Approximate values from a learned model for materials that may not exist (not first-principles results):

Calculations on the point defect v_Rh⁰ in Th2RhP (Cmcm, orthorhombic) (Rh-rich chemical potentials) with ML-r2SCAN yield an energy of formation of 2.45 eV.